Properties predicted by machine learning for possibly hypothetical materials

We ran ML-r²SCAN on W3Ca on amorphous SiO2 (remark: a learned potential made the glass) and found that its unrelaxed interfacial separation energy per unit area is 2.26 J/m^2.